Q: What does ML-r2SCAN meta-GGA give for Sr3SeO6 (R-3)?
A: The pressure coefficient of the band gap dE_g/dP is 65 meV/GPa.

Q: What does ML-r2SCAN meta-GGA give for Ba2LaAl24Si8Pd4 (C2)?
A: The root-mean-square Fermi velocity is 4.70 ×10⁵ m/s.

Q: What does ML-r2SCAN meta-GGA give for EuScGa2O6 (R-3)?
A: The density-of-states mass of conduction electrons is 10.9 m_0.

Task: estimate the ML-r2SCAN meta-GGA result for FeNi2InP (P4/mmm).
Answer: reflectance at the dip minimum 41.9 %

Task: estimate the ML-r2SCAN meta-GGA result for Zr2ScNdSb2 (I4mm).
Answer: width of the hyperbolic frequency range 0.000 eV

Q: What does ML-r2SCAN+rVV10 give for SrRuO5 (P4/nmm)?
A: The Debye temperature ΘD based on the mean phonon frequency ⟨ω⟩ is 678 K.

Task: estimate the ML-r2SCAN + SOC result for V3KS6 (P-62m).
Answer: conduction-band spin-splitting coefficient α 0.0038 eV Å

Q: What does ML-r2SCAN+rVV10 shifted to the HSE06 gap give for Rb3YSc2S6 (C2/m)?
A: The ideal PCE at 0.5 μm absorber thickness (direct transitions only) is 0.6 %.